Output of a DFT surrogate for known or invented materials (not first-principles results).

ML-r2SCAN+rVV10 with HSE06 band edges run on interface between Na(110) and Li₃PO₄(010) (lithiophosphate type) finished: electron injection barrier = 2.73 eV